Estimates from a network trained on simulations for materials that may not exist.

With ML-r²SCAN, we obtain for MoPd2N2 [C2/m] a Fermi-level density of states of 0.40 per eV per atom.
Calculations on Ca3Cu4Zn4 [I-43m] with ML-r²SCAN yield a Fermi-level density of states of 0.46 per eV per atom.
With ML-r²SCAN, we obtain for AgCdRhF6 [P-31c] a cohesive energy including spin-orbit coupling of 3.5 eV atom⁻¹.
Calculations on NaK$_{2}$BiCl$_{6}$ [No. 146] with ML-r²SCAN+rVV10 yield an in-plane electron effective mass m*$_{ab}$ of 1.5 m₀.